Learned estimates of DFT results for possibly hypothetical materials (not calculations)

When Ac1 F3 (Cmcm, no. 63) is calculated with ML-DFT (r2SCAN), the distance to the next valence band is 0.016 eV. We ran ML-DFT (r2SCAN) on B1 Rh1 Ru2 Zr1 (P4/mmm, no. 123) and found that its resistivity times mean free path along worst axis is 19.0 ×10⁻¹⁶ Ω m². We ran ML-DFT (r2SCAN) on PtCuAg3Sn2 (P63/mmc) and found that its elastic constant (C12) is 100 GPa. When Ba12 Hf3 Os3 Ru3 Ti4 (P$\bar{3}$m1, no. 164) is calculated with ML-DFT (r2SCAN), the mean interband ε2 from 800 to 2500 nm is 23.7. When Al1 Ir1 O6 Sr1 (P312, no. 149) is calculated with ML-r²SCAN shifted to the HSE06 gap, the onset of direct absorption at 1 per μm is 1.35 eV. When Ba4 O14 P1 V3 (P1, no. 1) is calculated with ML-r²SCAN shifted to the HSE06 gap, the predicted onset above band gap is 0.050 eV. When O18 P5 Rb1 Ta2 (P$\bar{1}$, no. 2) is calculated with ML-r²SCAN + SOC, the valence spin splitting coefficient α is 0.0000 eV Å. When Cu2 In4 Pd18 Sc1 Zn2 Zr5 (P4/mmm, no. 123) is calculated with ML-DFT (r2SCAN), the reflectance (450 nm) is 52.3 %. We ran ML-r²SCAN+rVV10 shifted to the HSE06 gap on Ag1 Cs1 S3 Th1 (Cmcm, no. 63) and found that its birefringence at long wavelengths is 0.167. When Co1 Li1 Te1 (F$\bar{4}$3m, no. 216) is calculated with ML-DFT (r2SCAN), the reflectance (dip in reflectance) is 24.8 %. When In1 Mg6 Mn5 (Cmmm, no. 65) is calculated with ML-DFT (r2SCAN), the colour CIELAB (L*) is 82.2. We ran ML-DFT (r2SCAN) on Cs3 H9 Pt2 (P6$_{3}$/mmc, no. 194) and found that its distance to the next conduction band is 0.03 eV.